Surrogate-model predictions

monoclinic HfO₂ in P2₁/c, monoclinic, diffusion of interstitial manganese, net charge 0 / ML-predicted DFT-HSE06 / migration barrier: 2.67 eV
4H-SiC, (Co_Si–N_C) defect complex / surrogate DFT-HSE06 / binding energy (positive if they attract) (Co_Si(-2) + N_C(+1) → Co_Si–N_C(-1)): 1.67 eV